These calculated values have been blurred a little, so none is exact.

For C in place of Ge or Si at the interface of Ge on Si0.25Ge0.75(001) (1.59×10¹⁴ per cm²) (remark: the alloy is an ordered stand-in), the E_seg (from bulk Ge) expected from approximate r2SCAN is about -0.14 eV.
The approximate r2SCAN data give the segregation energy from bulk In₀.₅Al₀.₅As for substitutional N on the As or P site at the In₀.₅Al₀.₅As/InP(001) heterointerface (0.72×10¹⁴/cm²) as about 0.23 eV.
Turning to an interstitial fluorine atom at the interface of In₀.₅Ga₀.₅As grown on (001)-oriented InP (1.43×10¹⁴/cm²), the approximate r2SCAN segregation energy from bulk InP amounts to about -0.1 eV.
The approximate HSE06 prediction for the segregation energy from bulk GaAs of H as an interstitial at the interface of AlAs on GaAs(001) (1.56×10¹⁴ per cm²) (remark: a nearly equal site gives another shift) is about -0.1 eV.
With approximate HSE06, the E_seg (from bulk Ge) for Ge on (001) Si with Te substitution for either Ge or Si at the interface (1.69×10¹⁴/cm²) is -0.14 eV.
According to approximate HSE06, the E_seg (from bulk Ge) for Ge on (001)-oriented Si₀.₂₅Ge₀.₇₅ with P occupying Ge or Si lattice sites at the interface (1.59×10¹⁴/cm²) (remark: the alloy is an ordered stand-in) equals about -0.02 eV.
The entry for Mg in place of Ge or Si at the interface of Ge on Si(001) (0.84×10¹⁴ per cm²) records the approximate r2SCAN E_seg (from bulk Si) as about -1.02 eV.
